formula; space group; functional; result
Ba3SiO5; P4/ncc; ML-HSE; electronic permittivity 3.31
ordered CdSe0.5S0.5; Pna21; ML-r²SCAN; electronic permittivity by r2SCAN 5.92
Pr2NbSbO8; I-4m2; ML-r2SCAN and HSE06; electronic permittivity 3.48
AgC2N3; P3121; ML-HSE; electronic permittivity 3.44
SrV3Sn4P3O24; P-1; ML-r²SCAN; electronic permittivity 3.34
K3LaV2O8; P-3m1; ML-HSE; electronic permittivity 2.97
Na2Ca2NdYF12; P3; ML-r²SCAN; electronic permittivity by r2SCAN 2.29
C10H10O7; P-1; ML-r²SCAN; electronic permittivity by r2SCAN 2.76
LiInF4; Pbcn; ML-r²SCAN; electronic permittivity 2.29
Na3AcCe2Se2S4; I4/mmm; ML-r2SCAN+rVV10 and HSE06; electronic permittivity 4.55
ordered Cs0.5Li0.5Au; I-42d; ML-r²SCAN; electronic permittivity 7.79
RbSeS2; P3121; ML-r2SCAN+rVV10 and HSE06; electronic permittivity 4.68
CaLu2Te2S2; Cccm; ML-HSE; electronic permittivity 6.61
CsInF4; Pnma; ML-r²SCAN; electronic permittivity by r2SCAN 2.21
V4Rh5Sb5; I-4; ML-r²SCAN; electronic permittivity 23.5
InHfPN4; R3; ML-HSE; electronic permittivity 5.22
Sr2GeS4; P21/m; ML-HSE; electronic permittivity 4.53
YPtAsO6; P312; ML-r²SCAN; electronic permittivity 4.69
Cs3TaO4; I-43m; ML-r²SCAN; electronic permittivity by r2SCAN 2.79
NdTe9Cl9; P21/m; ML-r2SCAN and r2SCAN+rVV10; electronic permittivity 6.52
Ca4LaBi2AsO10; Cm; ML-r²SCAN; electronic permittivity 4.54
C19H14F3OP; P-1; ML-HSE; electronic permittivity 2.82
LiDyO2; P21/c; ML-r²SCAN; electronic permittivity 3.54
VTeO5F; P1; ML-r2SCAN and r2SCAN+rVV10; electronic permittivity 4.67